# Machine-learning estimates for possibly hypothetical materials (not first-principles results)

ML-r2SCAN+rVV10 run on H37RhC27N2O13 in P-1, #2 finished: distance to the next valence band = 0.16 eV
ML-r2SCAN+rVV10 run on AgC16CuF10K6N2 in P1, #1 finished: distance to the next valence band = 0.35 eV
ML-DFT (r2SCAN) run on C6Ca8Dy4N16Se in F-43m, #216 finished: distance to the next valence band = 0.00 eV
ML-DFT (r2SCAN) run on gehlenite Al2Ca2O7Si finished: distance to the next valence band = 0.00 eV
ML-DFT (r2SCAN) run on AsN2PZn6 in Pm, #6 finished: distance to the next valence band = 0.13 eV
ML-r2SCAN+rVV10 run on Ba5Sn2Te2 in Cmce, #64 finished: distance to the next valence band = 0.00 eV
ML-DFT (r2SCAN) run on KNaO3Te in Ibca, #73 finished: distance to the next valence band = 0.01 eV
ML-r2SCAN+rVV10 run on C2H8Li2N10S3 in P-1, #2 finished: distance to the next valence band = 0.02 eV